These calculated values have been blurred a little, so none is exact.

The approximate r²SCAN prediction for the ε(-1/-3) − Ev of the Hᵢ–Ca_Hf pair in m-HfO₂ is 3.72 eV.
In this work, the Ec(Sn₂S₃) - Ec(Ga₂AsP) for orthorhombic Sn₂S₃(101) grown on tetragonal Ga₂AsP(100) [zincblende (110)] at the approximate r2SCAN+rVV10 with HSE06 band edges level is about -0.92 eV.
This section concerns diffusion of Ru-site In via Ru vacancies in Ru, whose E_mig for 3D diffusion in approximate r²SCAN is about 2.47 eV.
Our approximate r2SCAN with HSE06 band edges estimate of the Schottky barrier to the conduction band for ScPd₃/Ge(100) (remark: this method failed its lab check) is about 0.07 eV.
The entry for Taᵢ diffusion in GaP (neutral, unpaired electrons: 1) (remark: The search reached its limit of time before it had tried every likely hop, so a lower path is likelier than usual; If the spin changes on the way, to 3 unpaired electrons, the barrier in r2SCAN could be as low as 1.66 eV; If the spin changes on the way, to 3 unpaired electrons, the barrier in HSE06 could be as low as 1.70 eV) records the approximate r²SCAN E_mig for 3D diffusion as about 1.8 eV.
With the approximate r²SCAN functional, the E_rel (Al site, Al₀.₂₅Ga₀.₇₅As atomic layer 2, main interface site = 0) for substitutional Cd on the Al or Ga site at the Al₀.₂₅Ga₀.₇₅As/GaAs(001) heterointerface (1.56×10¹⁴ per cm²) works out to about -0.02 eV.
Approximate r2SCAN (Ansatz, on a learned potential's structure, mesh ang: 32) | a Σ3(111) grain boundary in Mo with O in hole 1 and S in hole 3 and its roomy atom taken out and S for its tight atom | average segregation energy per defect | about -2.2 eV
The approximate r²SCAN ΔE (substituting for In in bulk In₀.₅Al₀.₅P, relative to the main interface site) for Mn replacing Al, Ga or In at the interface of In₀.₅Al₀.₅P grown on (001) In₀.₅Ga₀.₅P (1.55×10¹⁴ per cm²) is about 0.21 eV.
In the approximate HSE description of the Fᵢ–Ge_Si pair in 4H-SiC, the pair binding energy for Fermi energy at the valence band edge (isolated defects minus complex) is -0.1 eV.
For a system consisting of the V_La–Ge_La pair in hexagonal La₂O₃ (remark: the host may rearrange around Ge_La–v_La(-4); Ge_La–v_La(-4) may not be converged; some electrons of Ge_La–v_La(-6) may be the host's own; Ge_La–v_La(-6) may not be converged; Ge_La–v_La can rearrange into a lower defect; the host may rearrange around Ge_La–v_La(-6)), the approximate HSE ε(-4/-6) − Ev is about 4.6 eV.
Evaluating the pair binding energy for F_O⁺¹ + Hᵢ⁻¹ → (F_O-Hᵢ)⁰ (isolated defects minus complex) for the Hᵢ–F_O pair in theta-Al₂O₃ with approximate r²SCAN gives about 0.4 eV.
Approximate HSE06 + spin-orbit coupling puts the Ec(InAs₀.₆₈₇₅P₀.₃₁₂₅) - Ec(In₀.₇₅Al₀.₂₅P) for the InAlP (In fraction 0.75)/InAsP (P fraction 0.3125) heterojunction, pseudomorphic on InP(001) at -0.80 eV.
The approximate HSE functional places the Ec − ε(+1/-1) for the V_In–Sn_In pair in InGaZnO₄ (P2/m, monoclinic, an ordered alloy) (remark: the host may rearrange around Sn_In–v_In(+1)) at 2.00 eV.
For diffusion of As-site S via As vacancies in zincblende BAs (neutral) (remark: In r2SCAN the search met a form with two or more host atoms on other elements' sites, 4.0 eV under the path's top; The program warned of excitonic_instability at the lowest form or on the highest hop, so an electronic state may not be the lowest; At the highest saddle the closed shell isn't the lowest electronic state), the E_mig for 3D diffusion expected from approximate r²SCAN is 6.65 eV.
The approximate HSE06 + spin-orbit coupling functional places the Ec(Hg₀.₃₁₂₅Cd₀.₆₈₇₅S) - Ec(Zn₀.₆₈₇₅Cd₀.₃₁₂₅Se) for the ZnCdSe (Zn fraction 0.6875)/HgCdS (Hg fraction 0.3125) heterojunction, pseudomorphic on InP(001) at -0.62 eV.
For the pair binding energy for neutral defects (isolated defects minus complex) for the Sn_In–Sn_In pair in c-In₂O₃, the approximate HSE value is about -0.17 eV.
Applied to N_O in zircon-type HfSiO₄, approximate PBE0 gives the ε(0/-1) − Ev as 2.42 eV.
Based on approximate r²SCAN, the solute–vacancy binding energy Eb (Eb > 0 for attraction) for Re migration by the vacancy mechanism in Au (Fm-3m, fcc, on Au's site, paired with a vacancy of Au) is estimated at 0.07 eV.
